crystal & method & electron Schottky barrier [eV] \\
\hline
LaInO$_3$(001)–Ru(0001) interface & ML-r2SCAN+rVV10 with HSE06 band edges & 1.5 \\